Estimated by a model fitted to DFT

an IrO2 (101)/InGaN2 (010) [wurtzite (10-10)] junction was studied in ML-estimated r2SCAN+rVV10 (remark: this method failed a lab check: work of separation), where its interface separation energy equals 1.7 J m⁻². Within ML-estimated r2SCAN+rVV10, a TaAs (001)/TiRu (100) junction is found to have an interface separation energy of 5 J m⁻². a SnO2 (110)/CaMg2N2 (0001) junction was studied in ML-estimated r2SCAN+rVV10, where its interface separation energy equals 1.4 J m⁻². a Pd4S (001)/cubic ZnS (100) junction was studied in ML-estimated r2SCAN+rVV10 (remark: this method failed a lab check: work of separation), where its interface separation energy equals 2.4 J m⁻². a cubic TaN (100)/Co2MnSi (110) junction was studied in ML-estimated r2SCAN+rVV10, where its interface separation energy equals 3.1 J m⁻². Within ML-estimated r2SCAN+rVV10, a Pd2Ge (10-10)/CuGaSe2 (110) junction (remark: this method failed a lab check: work of separation) is found to have an interface separation energy of 1.3 J m⁻². a Dy (0001)/Ti8C5 (0001) junction was studied in ML-estimated r2SCAN+rVV10, where its interface separation energy equals 3.5 J m⁻². Within ML-estimated r2SCAN+rVV10, a FeCo (110)/ZrH2 (101) junction is found to have an interface separation energy of 3.1 J m⁻². Within ML-estimated r2SCAN+rVV10, a TaB2 (10-11)/fcc Co (111) junction is found to have an interface separation energy of 4.4 J m⁻². Within ML-estimated r2SCAN+rVV10, P4/mmm TiAlN2(001) [rock salt (100)] on P4/mmm Sr2Nb5O9(001) is found to have an interface separation energy of 3.1 J m⁻². Sr (001)/caesium chloride-type RuSi (110) was studied in ML-estimated r2SCAN+rVV10 (remark: this method has passed no lab check, and failed one on pairs that react), where its work of interfacial separation per unit area equals 1.8 J m⁻². Ti (0001)/anti-anatase-type Mo2N (100) was studied in ML-estimated r2SCAN+rVV10 (remark: this method has passed no lab check, and failed one on pairs that react), where its work of interfacial separation per unit area equals 4.6 J m⁻². Within ML-estimated r2SCAN+rVV10, a SrZnF4 (101)/Si (100) junction is found to have an interface separation energy of 1.4 J m⁻². a PbF2 (111)/CuGaO2 (01-12) junction was studied in ML-estimated r2SCAN+rVV10, where its interface separation energy equals 0.8 J m⁻². a LaPd3 (110)/AuSn4 (001) junction was studied in ML-estimated r2SCAN+rVV10, where its interface separation energy equals 2.5 J m⁻². a HfH2 (101)/Sr2PdO3 (001) junction was studied in ML-estimated r2SCAN+rVV10 (remark: this method failed a lab check: work of separation), where its interface separation energy equals 0.9 J m⁻². Mo (110)/N-ended antiperovskite-type Ti3AlN (111) was studied in ML-estimated r2SCAN+rVV10 (remark: this method has passed no lab check, and failed one on pairs that react), where its work of interfacial separation per unit area equals 4.6 J m⁻². Within ML-estimated r2SCAN+rVV10, a MgAu (111)/CuAu3 (110) junction is found to have an interface separation energy of 2.7 J m⁻². P63/mmc Nb2GaC(10-10) on Pm-3m RbCaF3(110) was studied in ML-estimated r2SCAN+rVV10 (remark: this method failed a lab check: work of separation), where its interface separation energy equals 0.6 J m⁻². Within ML-estimated r2SCAN+rVV10, a Ti5Si4 (001)/V3S (110) junction is found to have an interface separation energy of 3.3 J m⁻². Within ML-estimated r2SCAN+rVV10, a ScSi (010)/Zr5Te4 (100) junction is found to have an interface separation energy of 1 J m⁻². a Pd2Ge (11-21)/GeS (100) junction was studied in ML-estimated r2SCAN+rVV10 (remark: this method failed a lab check: work of separation), where its interface separation energy equals 0.9 J m⁻². P4/nmm LaCuOSe(102) on F-43m NbFeSb(110) was studied in ML-estimated r2SCAN+rVV10, where its interface separation energy equals 1.4 J m⁻². Within ML-estimated r2SCAN+rVV10, Pd(111) on Ta2O5(111) (B-type pentoxide structure) (remark: this method failed a lab check: a work of adhesion's change between two substrates) is found to have a work of interfacial separation per unit area of 1.1 J m⁻².